# ML estimates for real and hypothetical materials

Within ML-r2SCAN+rVV10, La2AlBi4 in I4/mmm, tetragonal is found to have a max. plasma freq. of 5.50 eV.

Nb5Ru6Ge in C2/m was studied in ML-r²SCAN, where its real dielectric function ε1(633 nm) equals 10.9.

Within ML-r²SCAN, ScMgHfAl in P4mm, tetragonal (remark: probably metallic, and in good metals electrons carry most of the heat) is found to have a κph,min of 0.784 W m-1 K-1.

Within ML-r²SCAN, Pd5Al in Cmmm, orthorhombic is found to have a Q_LSP (−ε′/ε″) at 633 nm of 0.54.

MgCdS2 in Pmc21, orthorhombic was studied in ML-r2SCAN+rVV10, where its arithmetic mean of the phonon frequencies equals 212 cm-1.

Within ML-r2SCAN+rVV10, Na3SrVSe5N in Cm, monoclinic is found to have an energy spacing of the two uppermost valence bands of 0.154 eV.

Sr2Au5Al2 in P4/mmm, tetragonal was studied in ML-r²SCAN, where its estimated band gap in the presence of spin-orbit coupling equals 0.00 eV.

Within ML-r²SCAN, CaNi3Ge2 in P6/mmm, hexagonal is found to have a TD of 400 K.

Within ML-r²SCAN, Y2WCrSi2C in Cm, monoclinic is found to have a formation energy per atom including spin-orbit coupling of -0.57 eV/atom.

SrSnSi2O6 in Cmcm (at 300 K) was studied in ML-r²SCAN, where its heat-capacity-weighted mean anharmonic linewidth relative to frequency (%) equals 2.14.

Within ML-r2SCAN+rVV10 shifted to the HSE06 gap, KRb2Pu3H6Cl24 in P-31c, trigonal is found to have an Abbe number (νd) of 15.5.

Within ML-r2SCAN+rVV10, SeHf3Bi4 in Fmmm, orthorhombic is found to have a density of 11.7 g/cm^3.

Within ML-r²SCAN, CrCo2GeN in P4/mmm is found to have an ε2^inter(1.25 eV) of 26.3.

Within ML-r2SCAN+rVV10, Pb (111) in contact with La2SiO5 (−101) is found to have an equilibrium interface separation deq of 2.53 Å.

Mg2Ni2In in P4/mbm, tetragonal was studied in ML-r²SCAN, where its ε2^inter(3 eV) equals 13.0.

non-crystalline Ge46Se32O22 was studied in ML-r2SCAN+rVV10 (remark: a learned potential made the glass), where its average distance between bonded atoms equals 2.341 Å.

Within ML-r2SCAN+rVV10, Hg3Al2Se6 in R3, rhombohedral (at 300 K) is found to have an isochoric volumetric heat capacity of 1.44 MJ/(m³ K).

MgNiIn6 in P4/mmm was studied in ML-r²SCAN, where its lowest bulk plasmon energy equals 11.9 eV.

YSm2N3 in Cmc21, orthorhombic was studied in ML-r2SCAN shifted to the HSE06 gap, where its direct optical absorption onset E_onset at 10 μm⁻¹ equals 2.18 eV.

SrCa2I6 in C2/m was studied in ML-r2SCAN+rVV10 shifted to the HSE06 gap, where its theoretical maximum power conversion efficiency of a 0.5 μm thick solar cell from direct absorption equals 0.0 %.

Hf3YSn8 in P3m1, trigonal was studied in ML-r²SCAN, where its ρλ product along the best axis equals 26.0 ×10⁻¹⁶ Ω m².

Within ML-r²SCAN, ScAg5C2Se4S4 in P21/c, monoclinic is found to have an electron effective mass along the c axis of 0.91 m0.

Na2TiO3 in C2/c (at 300 K) was studied in ML-r²SCAN, where its isochoric volumetric heat capacity equals 2.56 MJ/(m³ K).

Within ML-r2SCAN shifted to the HSE06 gap, Ca6MoO12 in P2221 is found to have a long-wavelength Δn of 0.041.

Ni4Ga3 in I4/mmm, tetragonal was studied in ML-r²SCAN, where its minimum unscreened plasma energy over polarizations equals 4.79 eV.

Within ML-r²SCAN, Ti4Mo2Si3 in C2/m, monoclinic is found to have a mean imaginary part of the interband dielectric function from 800 to 2500 nm of 41.8.

non-crystalline 90.1ZrO2·9.9P2O5 was studied in ML-r2SCAN with HSE06's shift (remark: a learned potential made the glass; this method failed a lab check), where its index of refraction (n) for 633 nm light equals 2.062.

Within ML-r2SCAN+U, Ti4Co3Si3O6F22 in P-1 is found to have a universal anisotropy of 1.26.

Within ML-r²SCAN, In2AgMg2Al2 in C2/m, monoclinic is found to have a transverse speed of sound of 1.91 km s⁻¹.

LaCuAlGe2 in I-4m2, tetragonal was studied in ML-r²SCAN, where its ρ0 × λ equals 14.6 ×10⁻¹⁶ Ω m².

Within ML-r2SCAN+U, BaCdNiF6 in P-31c, trigonal is found to have a B/G of 3.31.

HfTiSi2Sb2 in P4mm, tetragonal was studied in ML-r²SCAN, where its bulk modulus B equals 114 GPa.